Estimates, from a fitted model

Columns: ML-estimated bandgap [eV]; ML-estimated static permittivity; ML-estimated coefficient of thermal conductivity [W/(m K)]; ML-estimated formation energy [eV/atom]; ML-estimated Young's modulus [GPa]
Be0.49Zn0.51O: 5.17 8 19.8 -2.44 212
MgNi4Se4S: 0.61 16 2.88 -0.57 80
RbSiB₃O₇ (Pna2₁): 7.23 5.6 2.82 -2.80 109
SrCeCuTe3 (Cmcm): 1.26 15 1.05 -1.40 48.3
V₁.₉Ho₀.₁O₅: 2.13 19 2.84 -2.38 89
Cs2AgBi0.82Sb0.18Br6 (Fm-3m): 2.13 13 0.346 -1.25 23.1
Li₀.₉₉Na₀.₀₁FeSb (P4/nmm): 0.25 24 4.14 -0.33 71
SrDy₂S₄: 2.92 14 1.87 -2.40 86
Ca₆Ga₂SnS₁₁: 2.97 12 1.16 -1.73 60
Hg₀.₀₈Pd₀.₉₂S₂: 0.91 15 11.7 -0.25 60
Si0.06Ge0.94Te: 0.69 90 1.49 -0.20 52
EuGeLiSe₄: 1.56 12 1.26 -1.17 39.7
Ba2Zn2.25Ni0.75As2O2: 0.92 19 1.82 -1.46 95
GdCd₁₀InTe₇Se₆: 1.50 12 0.99 -0.68 38.2
BaLi₁.₉Na₀.₁SnSe₄: 2.21 11 1.26 -1.31 41.5
Ta0.2Nb0.8FeSb: 0.59 39 9.1 -0.33 226
Cs₃Bi₁.₆₉Sb₀.₃₁Br₉: 2.52 12 0.232 -1.35 18.0
In₂GaN₃: 1.47 12 31.4 -0.28 180
KTiO₃: 3.21 51 4.48 -2.78 132
Ca₀.₀₈Mn₀.₉₂Nb₂O₆: 2.47 24 2.33 -2.78 164
BYbS₃: 2.07 12 2.36 -1.36 70
RbInSi2H4S8: 3.22 7.1 1.05 -0.73 22.4
Zr₀.₈Ti₀.₂Se₂: 0.57 56 3.10 -1.42 55
Li2Ca2Si3Hg3S12: 3.03 13 0.73 -1.08 52
Cd₀.₉₆Cu₀.₀₄SnO₃ (Pnma): 3.11 17 4.90 -1.71 187
Cu0.82CdIn2.18Se4: 1.06 11 2.45 -0.59 48.5
ZnSm₁.₈Tm₀.₂O₄: 4.33 15 2.76 -3.21 143
Ga0.57Al0.43P: 2.36 11 29.1 -0.64 129
Te₀.₉₉Rh₀.₀₁ (P3₁21): 0.35 39 1.93 -0.02 43.5
P2S2(Se2S5)(SeS3)2 (Pc): 2.47 6.8 1.61 -0.10 17.1
ordered Cs₃Al₁.₅In₀.₅P₃: 1.72 12 1.02 -0.69 27.7
ZnHg₃S₁.₉Se₀.₁Cl₄: 2.52 12 0.411 -0.81 28.1